Machine-learning estimates for possibly hypothetical materials (not calculations)

amorphous Ba65Si27Zn8 oxynitride with 50% N / ML-r2SCAN+rVV10 (remark: a learned potential made the glass) / Young's modulus of elasticity 48.6 GPa
AgCa2BiO4 in I-42m / ML-HSE06 / predicted bandgap energy 2.68 eV
(Sn,Nb)Ox-inserted amorphous SiO2/HfO2 (inserted cations: 75% Sn, 25% Nb) / ML-r²SCAN (remark: a learned potential made the glass; this method failed a lab check; the HfO2 is largely crystalline) / Vt shift -0.092 V
ScTi4N in C2/c, (100) surface / ML-RPBE / RPBE adsorption energy of CO -3.61 eV
O1 Te1 in C2/m / ML-r2SCAN+U (remark: without LO-TO splitting) / highest Γ-point phonon frequency 631 cm⁻¹
Ta2CSe in R-3m, neutral C vacancy, C-rich / ML-r²SCAN / formation energy E_f 2.08 eV
Mg2 O3 Ti1 in P63/mmc, neutral vacant Mg site (VMg), Mg-rich / ML-r²SCAN / formation energy E_f 1.57 eV
B3 N7 Na12 in R3 / ML-GGA-PBEsol / predicted bandgap energy 0.86 eV
Y0.5Bi0.5GaO3/SrSn0.5Ti0.5O3, strained to SrTiO3 (001) / an ML model of a dielectric-dependent hybrid+SOC (remark: this method failed a lab check) / valence band offset Ev(first layer) − Ev(second layer) 1.26 eV
CoAl(110) [Pm-3m]/CdSe(110) [F-43m] stack / ML-r2SCAN+rVV10 (remark: this method failed a lab check) / work of separation (WoS) 1.43 J/m^2
Bi2 Ca1 Sc3 in C2/c / ML-r2SCAN+rVV10 / ωp 1.61 eV
Cr1 Ni14 Si1 in Pmmm / ML-r²SCAN / bulk modulus B0 213 GPa
As5 Er1 Y4 in I4/m / ML-r²SCAN / electron-phonon resistivity at 300 K 27.6 micro-ohm cm
Sc2O3 in Ia-3, Mg on Sc's site / ML-PBE0 (remark: further charges may be stable) / (0/-1) thermodynamic transition level above the valence band edge 1.10 eV
Cs1 Cu1 Se1 in Pmma / ML-r2SCAN+rVV10 / valence-band hole effective mass 0.97 m₀
o-P2O5, Cl replacing O (ClO), at the chemical potential limit most favorable to the defect / ML-r2SCAN with HSE06 band edges (remark: further charges may be stable) / formation energy with the Fermi level at midgap 1.39 eV
AgPbP3O9 in P-1, neutral O vacancy, O-rich / ML-r²SCAN / formation energy E_f 3.74 eV
In4 Rh4 Sc3 in I-43m / ML-r²SCAN / ΔHf -0.64 eV per atom
WSi on a-ZrO2 / ML-r²SCAN (remark: a learned potential made the glass; this method failed a lab check) / effective metal work function 4.08 eV
Ca2 S3 Se1 Sr2 in P4/nmm / ML-r2SCAN+rVV10 / valence-band hole effective mass 0.85 m₀
Bi1 Hf1 O6 Sb1 Sr1 in P222 / ML-HSE06 / predicted bandgap energy 3.09 eV
Ni2B on BP(110) / ML-r2SCAN with HSE06 band edges (remark: this method failed a lab check) / n-type barrier height 1.30 eV
BAl3Sb4 in I-42m, (102) surface / ML-r²SCAN / E_vac − E_VBM 4.94 eV
Cs1 Pr1 S2 (0001) in R-3m, from the bulk band edges / ML-HSE06 (remark: 4f levels left out) / E_vac − E_VBM 2.45 eV
Cu1 O6 Pd1 Y2 in P42/mcm / ML-r²SCAN / predicted bandgap energy 0.05 eV
Al1 Nd3 O6 in C2, vacant Nd site (VNd) / ML-r2SCAN with HSE06 band edges (remark: further charges may be stable; 4f levels left out) / (+1/0) thermodynamic transition level above the valence band edge 0.99 eV
Cs6 Ga1 P3 in P-1 / ML-r²SCAN / elastic shear modulus 6.3 GPa
La2 O17 Sr3 V7 in P-1 / ML-r²SCAN (remark: without LO-TO splitting) / highest Γ-point phonon frequency 708 cm⁻¹
Be2 O7 P2 in Pnma, 300 K / ML-r²SCAN / lattice thermal conductivity without isotope scattering 16.2 W/(m K)
Cu(100) [Fm-3m]/WSe2(0001) [P63/mmc] stack / ML-r2SCAN+rVV10 (remark: this method failed a lab check) / work of separation (WoS) 0.87 J/m^2
Cr2 O7 Pb2 (001) in P-1, from the bulk band edges / ML-HSE06 / E_vac − E_VBM 6.39 eV
a-BO0.435N0.71 / ML-r2SCAN with HSE06's shift (remark: a learned potential made the glass; this method failed a lab check) / predicted Eg (Tauc) 4.84 eV